Compound & Space group & Case & Functional & Remark & Result \\
\hline
MnTi₃Ca₂Sr₂O₁₂ & No. 14 & Mn vacancy defect (Vac_Mn) & ML-HSE06 hybrid DFT & further charges may be stable & (0/1-) CTL above the VBM 1.22 eV \\
amorphous Al41Si26Y26Ti7 oxide & - & - & ML-r2SCAN meta-GGA & a learned potential made the glass & E_form -3.27 eV per atom \\
a-Ni₆₄Ti₂₈Ta₈ & - & - & ML-r2SCAN meta-GGA & a learned potential made the glass & gravimetric density 8.58 g/cm^3 \\
amorphous Ge1O1.22N0.52 on monolayer MoS2 & - & - & ML-r2SCAN with hybrid band edges & a learned potential made the glass; this method failed a lab check & conduction band offset (CBO, Ge₁O₁.₂₂N₀.₅₂ relative to MoS₂) 0.55 eV \\
Ti₂GeN & No. 194 & neutral Ge vacancy defect (Vac_Ge), Ge-rich growth conditions & ML-r2SCAN meta-GGA & - & formation enthalpy 1.40 eV \\
Sc-Fe-Ag compound Sc₃FeAg & No. 11 & (001) face & ML-r2SCAN meta-GGA & - & E_surf 1.22 J/m^2 \\
Sc3CoIn5 & P-62m & - & ML-r2SCAN meta-GGA & - & plasma frequency 2.54 eV \\
In0.5625Ga0.4375As/AlSb on InP(001) & - & - & ML-HSE06+SOC & this method failed a lab check & conduction band offset ΔE_c (positive if lower in In₀.₅₆₂₅Ga₀.₄₃₇₅As) 0.88 eV \\
Mg-Hf-Ir compound Mg₂HfIr₃ & No. 189 & (101̄0) face & ML-r2SCAN meta-GGA & - & E_surf 1.99 J/m^2 \\
Pb₂ZrTiO₆(110) [I4mm] [perovskite (100)]/GeTe(100) [Fm3̄m] heterointerface, coincidence cell 2 & - & - & ML-r2SCAN+rVV10 with HSE06 band edges & - & valence band offset ΔE_v (positive if lower in GeTe) -2.44 eV \\
Cs₃RbPtS (cesium rubidium platinum sulfide) & No. 26 & (110) face & ML-r2SCAN+rVV10 & - & E_surf 0.30 J/m^2 \\
Y-Mg compound Y₃Mg₂ & No. 123 & (113) face & ML-r2SCAN meta-GGA & - & E_surf 1.05 J/m^2 \\
ErGa2 on α-Ga2O3(11-20) & - & - & ML-r2SCAN with HSE06 band edges & this method failed a lab check; 4f levels left out & n-SBH 0.29 eV \\
Sc₈GaSnGe (scandium gallium tin germanide) & No. 2 & - & ML-r2SCAN meta-GGA & - & r2SCAN plasma frequency 1.56 eV \\
EuRuSi2 & P21/m & (001) surface & ML-r2SCAN meta-GGA & - & E_surf 1.43 J/m^2 \\
FeAl₂Ge (iron aluminum germanide) & No. 14 & - & ML-r2SCAN meta-GGA & - & E_form -0.08 eV per atom \\